Formula & Symmetry & System & Functional & Result \\
\hline
AlTiSbO$_6$ & P4$_2$nm, No. 102 & T = 300 K & ML-r2SCAN & phonon thermal conductivity of the isotopically pure crystal 15.8 W m⁻¹ K⁻¹ \\
LiTlTe & Pnma, No. 62 & - & ML-r2SCAN+rVV10 & estimated electronic band gap 1.34 eV \\